Machine-learning estimates for real and hypothetical materials (not first-principles results):

[ML-r2SCAN] Ag3TiZr2K3O9 in #36: average electron effective mass = 0.73 m0
[ML-r²SCAN+rVV10] Na2NiN6H14 in #87: average electron effective mass = 0.63 m0
[ML-r2SCAN] BeSnN2 in Pna21: average electron effective mass = 0.253 m0
[ML-r²SCAN+rVV10] MnN4H8F2 in P21: average electron effective mass = 3.9 m0